Machine-learning estimates, not calculations

When Si migration by the interstitial mechanism in BAs in F-43m (zinc-blende, charge +2) is calculated with ML-r2SCAN meta-GGA, the migration barrier is 1.59 eV.